Surrogate-model predictions

Formula & Theory & Interface separation energy [J/m²] \\
\hline
MoN(10-11)/VB$_{2}$(10-12) junction & surrogate r2SCAN+rVV10 & 3.7 \\